# Estimates from a network trained on simulations for possibly hypothetical materials (not first-principles results)

When CIr3 (space group P63/mmc, no. 194) is calculated with ML-r2SCAN meta-GGA, the E_form is 0.22 eV atom⁻¹.